Learned estimates of DFT results for materials that may not exist

At the ML-r²SCAN with HSE06 band edges level, Rh on H-terminated diamond(111) (remark: this method failed a lab check) shows an electron injection barrier of 4.63 eV.
At the ML-r²SCAN with HSE06 band edges level, ZrGe on InGaAs2(001) (remark: this method failed a lab check) shows an electron injection barrier of -0.12 eV.
At the ML-r²SCAN with HSE06 band edges level, the NiBi2/AlGaN2(0001) contact (remark: this method failed a lab check) shows an electron injection barrier of 1.44 eV.
At the ML-r²SCAN with HSE06 band edges level, the Ti2AlN/Ge(110) contact (remark: this method failed a lab check) shows an electron injection barrier of 0.44 eV.
According to ML-r²SCAN with HSE06 band edges, the Pt3Si/AlGaAs2(110) contact (remark: this method failed a lab check) has an electron injection barrier of 0.93 eV.
According to ML-r²SCAN with HSE06 band edges, LaRu2 on AlN(000-1) (remark: this method failed a lab check) has an electron injection barrier of 2.92 eV.
According to ML-r²SCAN with HSE06 band edges, the MnSi/GaN(10-10) contact (remark: this method failed a lab check) has an electron injection barrier of 0.83 eV.
At the ML-r²SCAN with HSE06 band edges level, VGe2 on 4H-SiC(000-1) (remark: this method failed a lab check) shows an electron injection barrier of 1.85 eV.
At the ML-r²SCAN with HSE06 band edges level, Sc2Pt on AlGaN2(0001) (remark: this method failed a lab check) shows an electron injection barrier of 1.07 eV.
At the ML-r²SCAN with HSE06 band edges level, the Tl/AlGaN2(000-1) contact (remark: this method failed a lab check) shows an electron injection barrier of 3.11 eV.
According to ML-r²SCAN with HSE06 band edges, the CuGa2/GaN(0001) contact (remark: this method failed a lab check) has an electron injection barrier of 1.19 eV.
According to ML-r²SCAN with HSE06 band edges, the OsB2/GaSb(001) contact (remark: this method failed a lab check) has an electron injection barrier of 0.29 eV.
According to ML-r²SCAN with HSE06 band edges, the Hf5Ge3/SiGe(110) contact (remark: this method failed a lab check) has an electron injection barrier of 0.58 eV.
According to ML-r²SCAN with HSE06 band edges, YRh2 on Cd2SeTe(001) (remark: this method failed a lab check) has an electron injection barrier of -0.20 eV.
At the ML-r²SCAN with HSE06 band edges level, the CrGe/β-Ga2O3(001) contact (remark: this method failed a lab check) shows an electron injection barrier of 0.75 eV.
At the ML-r²SCAN with HSE06 band edges level, the V3Ge/6H-SiC(000-1) contact (remark: this method failed a lab check) shows an electron injection barrier of 1.12 eV.
At the ML-r²SCAN with HSE06 band edges level, the Mo3Ga/Si(001) contact, with segregated Er (remark: this method failed a lab check; 4f levels left out) shows an electron injection barrier of 0.33 eV.
According to ML-r²SCAN with HSE06 band edges, the ZrZn2/InGaAs2(001) contact (remark: this method failed a lab check) has an electron injection barrier of -0.18 eV.
According to ML-r²SCAN with HSE06 band edges, the ScCu2Ga/GaN(10-10) contact (remark: this method failed a lab check) has an electron injection barrier of 0.75 eV.
According to ML-r²SCAN with HSE06 band edges, the ZrNi2Si2/BeTe(001) contact (remark: this method failed a lab check) has an electron injection barrier of 2.01 eV.
According to ML-r²SCAN with HSE06 band edges, MoPt2Si3 on Ge(110) (remark: this method failed a lab check) has an electron injection barrier of 0.65 eV.
At the ML-r²SCAN with HSE06 band edges level, NiGe on O-terminated diamond(111) (remark: this method failed a lab check) shows an electron injection barrier of 4.05 eV.
At the ML-r²SCAN with HSE06 band edges level, the WB/AlN(0001) contact (remark: this method failed a lab check) shows an electron injection barrier of 2.82 eV.
According to ML-r²SCAN with HSE06 band edges, CoGa3 on AlGaN2(000-1) (remark: this method failed a lab check) has an electron injection barrier of 1.86 eV.
At the ML-r²SCAN with HSE06 band edges level, Ca5Ag3 on β-Ga2O3(001) (remark: this method failed a lab check) shows an electron injection barrier of -0.05 eV.
At the ML-r²SCAN with HSE06 band edges level, the TaPd2/GaAs(001) contact (remark: this method failed a lab check) shows an electron injection barrier of 0.63 eV.
At the ML-r²SCAN with HSE06 band edges level, ScPt3 on AlGaN2(000-1) (remark: this method failed a lab check) shows an electron injection barrier of 1.76 eV.
At the ML-r²SCAN with HSE06 band edges level, the Au2Ga/GaN(0001) contact (remark: this method failed a lab check) shows an electron injection barrier of 1.03 eV.
According to ML-r²SCAN with HSE06 band edges, the TaPd3/α-Ga2O3(0001) contact (remark: this method failed a lab check) has an electron injection barrier of 0.85 eV.
At the ML-r²SCAN with HSE06 band edges level, Ir2P on AlGaSb2(001) (remark: this method failed a lab check) shows an electron injection barrier of 0.48 eV.
At the ML-r²SCAN with HSE06 band edges level, the YGa2/CdSe(10-10) contact (remark: this method failed a lab check) shows an electron injection barrier of -0.33 eV.
According to ML-r²SCAN with HSE06 band edges, NbCrN on 4H-SiC(0001) (remark: this method failed a lab check) has an electron injection barrier of 1.33 eV.